Formula & Symmetry & Functional & Electronic density of states at the Fermi level N(E_F) [per eV per atom] \\
\hline
La2Co6Al & R-3m & ML-DFT (r2SCAN) & 0.647 \\
Ca3Zn3Al8 & Immm, orthorhombic & ML-DFT (r2SCAN) & 0.311 \\
Hf4AuGe7 & I-4m2, tetragonal & ML-DFT (r2SCAN) & 0.261 \\
Bi2LaTe & R-3m, rhombohedral & ML-r2SCAN+rVV10 & 0.545 \\
Cr2In4GeIr12 & P222 & ML-DFT (r2SCAN) & 0.544 \\
Co4GaAl3 & Pmmm & ML-DFT (r2SCAN) & 0.212 \\
Zr5ZnBi2 & Pm, monoclinic & ML-DFT (r2SCAN) & 0.640 \\
Pt3InSb2 & Cmcm & ML-DFT (r2SCAN) & 0.378 \\
Sc2MgFe5 & Amm2, orthorhombic & ML-DFT (r2SCAN) & 0.640 \\
Ir3Ni4Ge4 & Immm, orthorhombic & ML-DFT (r2SCAN) & 0.501 \\
Y4N2O & C2/m, monoclinic & ML-DFT (r2SCAN) & 0.337 \\
Ti8FeMg3 & P4/mmm, tetragonal & ML-DFT (r2SCAN) & 0.73 \\
NiIr5S8 & F-43m, cubic & ML-DFT (r2SCAN) & 0.540 \\
ScCr5In6 & Immm & ML-DFT (r2SCAN) & 0.358 \\
MgAg3Ge2Ir4Pt & P4_2/mnm, tetragonal & ML-DFT (r2SCAN) & 0.325 \\
VPd6Cu & P4/mmm & ML-DFT (r2SCAN) & 0.96 \\
PdNb3S6 & P-6m2, hexagonal & ML-DFT (r2SCAN) & 0.507 \\
Ca2Mg2Al15 & R-3m, rhombohedral & ML-DFT (r2SCAN) & 0.392 \\
ScYAlGa & P4mm & ML-DFT (r2SCAN) & 0.405 \\
Pr5Ga3Sn5Pt4 & Pmma, orthorhombic & ML-DFT (r2SCAN) & 0.335 \\
CsRbEu2P14C14 & C2 & ML-r2SCAN+rVV10 & 0.152 \\
CaCu3Ge2 & P6/mmm, hexagonal & ML-DFT (r2SCAN) & 0.379 \\
RhNi2AsP & P4/nmm, tetragonal & ML-DFT (r2SCAN) & 0.575 \\
Mn5Fe8Ni35Te8 & P3m1, trigonal & ML-DFT (r2SCAN) & 0.506 \\
Ca3Rh2Ga9 & Immm, orthorhombic & ML-DFT (r2SCAN) & 0.346 \\
SrZn6Si6 & Immm, orthorhombic & ML-DFT (r2SCAN) & 0.248 \\
HfNiSi & P-6m2 & ML-DFT (r2SCAN) & 0.562 \\
AlNb6Sn6 & P6/mmm & ML-DFT (r2SCAN) & 0.283 \\
La8Ge3Se5 & R-3m & ML-r2SCAN+rVV10 & 0.293 \\
Ti6RhPt5 & C2/m, monoclinic & ML-DFT (r2SCAN) & 0.611 \\
BaYIn4 & P4/mmm & ML-DFT (r2SCAN) & 0.483 \\
MoRh4Co10Ge5 & R-3m & ML-DFT (r2SCAN) & 0.445 \\